Sn3Zn/HfO2 interface, with 7 O/nm² at the interface | ML-r2SCAN meta-GGA (remark: a learned potential made the glass) | unrelaxed work of separation: 2.81 J/m²
crystalline HfN/ZrO2 interface, with 4.5 O/nm² at the interface | ML-r2SCAN meta-GGA (remark: a learned potential made the glass) | unrelaxed work of separation: 5.53 J/m²
crystalline Pt3Nb/HfO2 interface | ML-r2SCAN meta-GGA (remark: a learned potential made the glass) | unrelaxed work of separation: 3.00 J/m²
SbSn/Al2O3 interface | ML-r2SCAN meta-GGA (remark: a learned potential made the glass) | unrelaxed work of separation: 0.32 J/m²
largely disordered Zr3Ti on amorphous HfO2 with 4.5 O/nm² between them | ML-r2SCAN meta-GGA (remark: a learned potential made the glass) | unrelaxed work of separation: 3.70 J/m²
largely disordered Ru3Pt/Al2O3 interface | ML-r2SCAN meta-GGA (remark: a learned potential made the glass) | unrelaxed work of separation: 1.51 J/m²
crystalline HfSc/ZrO2 interface, with 4.5 O/nm² at the interface | ML-r2SCAN meta-GGA (remark: a learned potential made the glass) | unrelaxed work of separation: 4.54 J/m²
Sb3Mo/SiO2 interface | ML-r2SCAN meta-GGA (remark: a learned potential made the glass) | unrelaxed work of separation: 0.04 J/m²
crystalline Nb3TiC4/HfO2 interface | ML-r2SCAN meta-GGA (remark: a learned potential made the glass) | unrelaxed work of separation: 1.55 J/m²
crystalline TaNb/Al2O3 interface | ML-r2SCAN meta-GGA (remark: a learned potential made the glass) | unrelaxed work of separation: 3.25 J/m²
crystalline Os3ScN4 on amorphous Al2O3 | ML-r2SCAN meta-GGA (remark: a learned potential made the glass) | unrelaxed work of separation: 1.61 J/m²
crystalline TaAlN2/Al2O3 interface | ML-r2SCAN meta-GGA (remark: a learned potential made the glass) | unrelaxed work of separation: 2.26 J/m²
crystalline Lu3Cr/ZrO2 interface, with 4.5 O/nm² at the interface | ML-r2SCAN meta-GGA (remark: a learned potential made the glass) | unrelaxed work of separation: 4.77 J/m²
crystalline Zr3Hf on amorphous Al2O3 with 4.5 O/nm² between them | ML-r2SCAN meta-GGA (remark: a learned potential made the glass) | unrelaxed work of separation: 2.81 J/m²
largely disordered Ca3Pb/Al2O3 interface | ML-r2SCAN meta-GGA (remark: a learned potential made the glass) | unrelaxed work of separation: 3.17 J/m²
Co3Ag on amorphous HfO2 with 4.5 O/nm² between them | ML-r2SCAN meta-GGA (remark: a learned potential made the glass) | unrelaxed work of separation: 2.31 J/m²
Ca3Si/HfSiO4 interface | ML-r2SCAN meta-GGA (remark: a learned potential made the glass) | unrelaxed work of separation: 2.70 J/m²
V on amorphous SiO2 | ML-r2SCAN meta-GGA (remark: a learned potential made the glass) | unrelaxed work of separation: 2.70 J/m²
crystalline PdN/Al2O3 interface | ML-r2SCAN meta-GGA (remark: a learned potential made the glass) | unrelaxed work of separation: 1.19 J/m²
Co on amorphous SiO2 | ML-r2SCAN meta-GGA (remark: a learned potential made the glass) | unrelaxed work of separation: 0.99 J/m²
Hf3Ta/Al2O3 interface | ML-r2SCAN meta-GGA (remark: a learned potential made the glass) | unrelaxed work of separation: 3.98 J/m²
largely disordered LuTi/Al2O3 interface | ML-r2SCAN meta-GGA (remark: a learned potential made the glass) | unrelaxed work of separation: 4.68 J/m²
crystalline RhTa/HfO2 interface, with 4.5 O/nm² at the interface | ML-r2SCAN meta-GGA (remark: a learned potential made the glass) | unrelaxed work of separation: 3.48 J/m²
crystalline Zr3HfN4/HfSiO4 interface | ML-r2SCAN meta-GGA (remark: a learned potential made the glass) | unrelaxed work of separation: 1.30 J/m²